Q: What does ML-r2SCAN meta-GGA give for the (110) face of cubic RhMn3 [Pm-3n]?
A: The isotropic surface stress f (tensile positive) is 1.00 N/m.

Task: estimate the ML-r2SCAN meta-GGA result for the (021) face of orthorhombic Ga2AuMg [Cmcm].
Answer: isotropic surface stress f (tensile positive) 1.05 N/m

Q: What does ML-r2SCAN meta-GGA give for the (110) surface of Hf2Ga2GeB2O11 [C2]?
A: The isotropic surface stress f (tensile positive) is 0.75 N/m.

Q: What does ML-r2SCAN meta-GGA give for the (001) face of monoclinic Zr8CN2 [C2/m]?
A: The isotropic surface stress f (tensile positive) is 1.43 N/m.